Rough figures, taken from calculations and perturbed at random.

At the approximate HSE06 + SOC level, the VBO (Al₀.₁₈₇₅Ga₀.₈₁₂₅Sb − InAs₀.₈₁₂₅Sb₀.₁₈₇₅) for the interface of AlₓGa₁₋ₓSb (x = 0.1875) with InAs₁₋ₓSbₓ (x = 0.1875), strained to GaSb (001) is 0.15 eV.
Approximate PBE0 puts the transition level (+3/+1) above Ev for a pair made of interstitial O and a Si-on-N antisite (Oᵢ–Si_{N}) in beta-silicon nitride (remark: Si_N–O_i(+3) can rearrange into a lower defect; the host may rearrange around Si_N–O_i(+3); Si_N–O_i(+1) can rearrange into a lower defect; the host may rearrange around Si_N–O_i(+1); Si_N–O_i can rearrange into a lower defect) at about 1.25 eV.
The approximate r2SCAN meta-GGA data give the substitutional impurity energy on the gallium site in the second atomic plane of GaAs, referenced to the principal interface site for Zn in place of Al or Ga at the interface of Al0.5Ga0.5As on GaAs(001) (1.56×10¹⁴ per cm²) as 0.04 eV.
Based on approximate HSE06 hybrid DFT, the metastable acceptor level (0/−1) below Ec for a pair made of a Te vacancy and As on the Te site (V_{Te}–As_{Te}) in cadmium telluride (CdTe) (remark: the host may rearrange around As_Te–v_Te(-1)) is estimated at about 0.35 eV.
Approximate r2SCAN (Ansatz, on VASP's structure) puts the segregation energy E_seg from the bulk for Se_Si at the a-Co₀.₅₀Si₀.₅₀/Si contact (plane 2, site 1, 4 Si neighbours, sample 2) at about -1.6 eV.
Based on approximate PBE0, the pairing energy for (Zr_{Al}–Hᵢ) (q = +2) formed from Zr_{Al} (q = +1) + Hᵢ (q = +1) (positive if bound) for Zr on Al's site next to interstitial H in wurtzite AlN (P63mc) is estimated at about -0.26 eV.
Entry for a pair made of Y on the Hf site and Sc on the Hf site (Y_{Hf}–Sc_{Hf}) in baddeleyite-type hafnium oxide: approximate HSE06 hybrid DFT pairing energy for (Sc_{Hf}–Y_{Hf}) (q = 0) formed from Sc_{Hf} (q = 0) + Y_{Hf} (q = 0) (positive if bound) = about 1.32 eV.
Using approximate r2SCAN+rVV10 with HSE06 band edges, we find that the VBO (KPrO₂ − FeSi) for KPrO₂(10-14)/FeSi(110) (remark: 4f levels left out) is -1.8 eV.
